Surrogate-model predictions

Calculations on the first-neighbour pair formed by a vacancy on the Si sublattice and an extra N atom between lattice sites in diamond cubic Si (Fd-3m) with ML-estimated HSE06 (remark: shallow levels aren't counted) yield a depth of the 0/-1 level below the CBM of 0.36 eV. With ML-predicted HSE06, we obtain for Se occupying one O site directly beside an empty O lattice site in rutile GeO2 (remark: shallow levels aren't counted) a +2/0 thermodynamic level (from VBM) of 2.7 eV. Calculations on Re on Hf's site next to a vacancy of Hf in monoclinic HfO2 with estimated HSE06 (remark: shallow levels aren't counted) yield a thermodynamic charge transition level (+2/-1) from the valence band of 1.24 eV. With ML-r2SCAN, we obtain for diffusing B interstitials with charge -1 in YF3 (Pnma) (orthorhombic) a kinetic barrier to long-range diffusion of 1.18 eV. With ML-estimated HSE06, we obtain for Ru atom at an interstitial site in the +3 charge state in orthorhombic Si2N2O a migration enthalpy of 0.89 eV. Calculations on a nearest-neighbor pair of tin in place of one gallium atom and a nitrogen atom occupying an oxygen site in beta-Ga2O3 with ML-estimated HSE06 yield an energy gain upon N_O(+4) + Sn_Ga(+1) → N_O–Sn_Ga(+5) of -2.04 eV. With ML-predicted r2SCAN, we obtain for Zr substituting Ca and migrating via a Ca vacancy, q = 0 in fluorite CaF2 an activation energy for migration of 2.85 eV. Calculations on a nearest-neighbor pair of a Co interstitial and Sn substituting for Ga in wurtzite GaN (P63mc) with surrogate HSE06 (remark: shallow levels aren't counted) yield a +1/0 transition level relative to the CBM (downward) of 0.13 eV. With estimated r2SCAN, we obtain for substitutional P on the Ge sublattice diffusing with a Ge vacancy in the +2 charge state in germanium a kinetic barrier to long-range diffusion of 1.74 eV. Calculations on the 1NN complex of the In_Ge substitutional defect with one B atom in place of a host Ge atom in SiGe, ordered as zinc blende (the real alloy is random) with surrogate HSE06 yield a neutral complex dissociation energy of -0.17 eV. With ML-estimated HSE06, we obtain for F on O's site next to interstitial N in rutile SnO2 (P42/mnm) a binding energy (positive if they attract) (F_O(+1) + N_i(+2) → F_O–N_i(+3)) of -0.68 eV. Calculations on Mo occupying one Al site next to one Ca atom in place of a host Al atom in α-Al2O3 with ML-HSE06 yield a binding energy of the 0 complex of 0.62 eV. Calculations on the -1 state of interstitial Sb atoms in CdTe (zinc-blende) with surrogate r2SCAN yield an activation energy for migration of 0.64 eV. Calculations on the first-neighbour pair formed by a single Hf atom replacing Zn and C on the O sublattice in B4 ZnO with estimated HSE06 (remark: shallow levels aren't counted) yield a thermodynamic charge transition level (+1/0) from the valence band of 2.5 eV. With ML-predicted HSE06, we obtain for a vacant N site next to the Sb_Si substitutional defect in beta-Si3N4 a charge-conserving binding energy for Sb_Si(-1) + v_N(-1) → Sb_Si–v_N(-2) of 2.6 eV. Calculations on the first-neighbour pair formed by substitutional Li on the Al site and substitutional Mn on the Al site in wurtzite AlN with ML-predicted HSE06 yield a stabilization energy of the pair in Li_Al(-2) + Mn_Al(0) → Li_Al–Mn_Al(-2) of 0.35 eV.